Task: estimate the ML-DFT-r2SCAN result for monoclinic LiAgB8O12F2 (C2, no. 5).
Answer: e⁻ polaron binding energy 208 meV

Task: estimate the ML-r2SCAN+rVV10 with HSE06 band edges result for Pm-3m TmMg(110) on I-42d CuAlSe2(101) (remark: this method failed a lab check; 4f levels left out).
Answer: E_F − E_v at the interface 1.65 eV

Task: estimate the ML-r2SCAN+rVV10 result for monoclinic MgTmAlTe2Se2 (C2, no. 5).
Answer: C66 20.1 GPa

Task: estimate the ML-DFT-r2SCAN result for trigonal Ag5SnPd7Au6F (P-3m1, no. 164) (remark: probably metallic, and in good metals electrons carry most of the heat).
Answer: κ_L,min 0.587 W/(m K)